Machine-learning estimates, not calculations

With ML-r2SCAN+rVV10, we obtain for a tetragonal AgInS2(101)/rhombohedral RbYS2(0001) stack an interfacial work of separation of 0.31 J/m^2.
With ML-r2SCAN+rVV10, we obtain for an orthorhombic Rb2ZnCl4(010)/cubic KBr(110) stack an interfacial work of separation of 0.28 J/m^2.
Calculations on a monoclinic Ta2Te3(20-1)/TaN(10-11) (P-62m) stack with ML-r2SCAN+rVV10 yield an interfacial work of separation of 0.85 J/m^2.
With ML-r2SCAN+rVV10, we obtain for a tetragonal W2B(101)/cubic SrPd2(100) stack an interfacial work of separation of 3.19 J/m^2.
With ML-r2SCAN+rVV10, we obtain for Fm-3m Ag(111) on I-43d Th3P4(110) (remark: this method failed a lab check: work of separation) an interfacial work of separation of 1.47 J/m^2.
Calculations on a tetragonal WSi2(101)/hexagonal Sr(0001) stack with ML-r2SCAN+rVV10 yield an interfacial work of separation of 2.28 J/m^2.
Calculations on a hexagonal YSi2(10-11)/hexagonal Co(10-10) stack with ML-r2SCAN+rVV10 yield an interfacial work of separation of 3.23 J/m^2.
With ML-r2SCAN+rVV10, we obtain for a cubic PtAl(110)/cubic RuSi(100) stack (remark: this method failed a lab check: work of separation) an interfacial work of separation of 3.44 J/m^2.
With ML-r2SCAN+rVV10, we obtain for a fluorite-type PtIn2(111)/hexagonal TaSi2(10-10) stack an interfacial work of separation of 2.16 J/m^2.
With ML-r2SCAN+rVV10, we obtain for a Fe2P-type Pd2Si(0001)/rhombohedral NaTmS2(0001) stack (remark: this method failed a lab check: work of separation) an interfacial work of separation of 0.75 J/m^2.
With ML-r2SCAN+rVV10, we obtain for a cubic RbAu(100)/monoclinic Sb2AsS2(20-1) stack an interfacial work of separation of 0.55 J/m^2.
With ML-r2SCAN+rVV10, we obtain for a monoclinic XeF4(10-2)/cubic CdS(110) stack an interfacial work of separation of 0.57 J/m^2.
Calculations on a rhombohedral BaGeF6(01-12)/cubic HfO2(110) stack with ML-r2SCAN+rVV10 yield an interfacial work of separation of 0.99 J/m^2.
Calculations on a cubic CoSi2(110)/cubic LuRh2(111) stack with ML-r2SCAN+rVV10 yield an interfacial work of separation of 4.26 J/m^2.
Calculations on Fm-3m Au(100) on Pm-3m YbIn(111) with ML-r2SCAN+rVV10 yield an interfacial work of separation of 2.55 J/m^2.
With ML-r2SCAN+rVV10, we obtain for an orthorhombic PtSi(101)/orthorhombic TiSi(110) stack an interfacial work of separation of 2.7 J/m^2.
With ML-r2SCAN+rVV10, we obtain for a cubic ZrB12(111)/rhombohedral Ni3C(01-12) stack an interfacial work of separation of 4.92 J/m^2.
Calculations on an InSe(0001) (P63/mmc)/trigonal CaMg2N2(0001) stack with ML-r2SCAN+rVV10 yield an interfacial work of separation of 0.41 J/m^2.
Calculations on a rhombohedral CdCN2(01-12)/orthorhombic BiTaO4(010) stack with ML-r2SCAN+rVV10 yield an interfacial work of separation of 0.33 J/m^2.
Calculations on a rhombohedral Ni3C(11-23)/CsCl-type ErMg(100) stack with ML-r2SCAN+rVV10 yield an interfacial work of separation of 4 J/m^2.
With ML-r2SCAN+rVV10, we obtain for a trigonal SrSb2O6(10-11)/monoclinic HfSe3(10-1) stack an interfacial work of separation of 0.55 J/m^2.
With ML-r2SCAN+rVV10, we obtain for a tetragonal Ta2Si(112)/tetragonal MoO2(101) stack an interfacial work of separation of 3.72 J/m^2.
With ML-r2SCAN+rVV10, we obtain for Im-3m Na(111) on Pnnm NiSb2(010) an interfacial work of separation of 1.46 J/m^2.
Calculations on an orthorhombic HfGeTe4(010)/hexagonal Sc2O2S(0001) stack with ML-r2SCAN+rVV10 yield an interfacial work of separation of 0.18 J/m^2.